Estimated by a model fitted to DFT

Sr<sub>3</sub>SiO (010) on top of AgYTe<sub>2</sub> (001)
functional: surrogate r2SCAN+rVV10
work of separation: 1.3 J m-2

vanadium (100) on top of uranyl fluoride (0001)
functional: surrogate r2SCAN+rVV10
remark: this method failed a lab check: work of separation
work of separation: 1.9 J m-2

Co<sub>2</sub>FeAl (111) on top of Ti<sub>2</sub>GaN (0001)
functional: surrogate r2SCAN+rVV10
work of separation: 5 J m-2

tungsten disilicide (101) on top of strontium metaantimonate (11-20)
functional: surrogate r2SCAN+rVV10
remark: this method failed a lab check: work of separation
work of separation: 2.5 J m-2

ZrPtGe (001) on top of titanium aluminide (001)
functional: surrogate r2SCAN+rVV10
work of separation: 4.4 J m-2

nickel (111) on top of tellurium dioxide (100)
functional: surrogate r2SCAN+rVV10
remark: this method failed a lab check: work of separation
work of separation: 1 J m-2

Pm-3m TbMg(110) on Pm-3m YPt3(100)
functional: surrogate r2SCAN+rVV10
work of separation: 4.1 J m-2

nickel monoboride (111) on top of silver subfluoride (01-11)
functional: surrogate r2SCAN+rVV10
work of separation: 1.8 J m-2